ML-r²SCAN gives Ge₉Pd₂Y₃ (#71) an unscreened plasma energy of the conduction electrons of 3.90 eV. ML-r²SCAN predicts that CCaCo₂Si (#63) has an unscreened plasma energy of the conduction electrons of 3.45 eV. ML-r²SCAN predicts that IrRhVW (#47) has an unscreened plasma energy of the conduction electrons of 7.29 eV. ML-r²SCAN predicts that CaHf₂In₆RhZr₂ (#1) has an unscreened plasma energy of the conduction electrons of 2.60 eV. ML-r²SCAN gives Au₃P₄PtSr₂ (#107) an unscreened plasma energy of the conduction electrons of 3.66 eV. ML-r²SCAN gives CuMgNiSi₂ (#119) an unscreened plasma energy of the conduction electrons of 6.09 eV. ML-r²SCAN gives Ge₂Sr₃ (#15) an unscreened plasma energy of the conduction electrons of 1.31 eV. ML-r²SCAN+rVV10 gives Ge₂Sc₆SnTe₃ (#225) an unscreened plasma energy of the conduction electrons of 2.31 eV. ML-r²SCAN predicts that LaNiP₂ (#129) has an unscreened plasma energy of the conduction electrons of 3.99 eV. ML-r²SCAN predicts that Ag₃Ga₈Sr₃ (#25) has an unscreened plasma energy of the conduction electrons of 3.95 eV. ML-r²SCAN gives Au₂Ge₄MgRu₃V₁₈ (#35) an unscreened plasma energy of the conduction electrons of 2.34 eV. ML-r²SCAN predicts that MoNb₄V₂ (#2) has an unscreened plasma energy of the conduction electrons of 5.42 eV. ML-r²SCAN+rVV10 predicts that In₃Te (#166) has an unscreened plasma energy of the conduction electrons of 6.15 eV. ML-r²SCAN gives Ag₂Ge₄Rh₂Sr₃ (#71) an unscreened plasma energy of the conduction electrons of 3.26 eV. ML-r²SCAN gives Sb₇Ti₁₀ (#162) an unscreened plasma energy of the conduction electrons of 1.92 eV. ML-r²SCAN predicts that Al₄Au₂Ca₃ (#12) has an unscreened plasma energy of the conduction electrons of 3.80 eV.